Surrogate-model predictions

When substitutional Cu on the Hf site as a nearest neighbour of a vacant Hf site in monoclinic HfO2 is calculated with surrogate HSE06, the energy lowering upon pairing, Cu_Hf(-2) + v_Hf(-1) → Cu_Hf–v_Hf(-3) is 1.01 eV.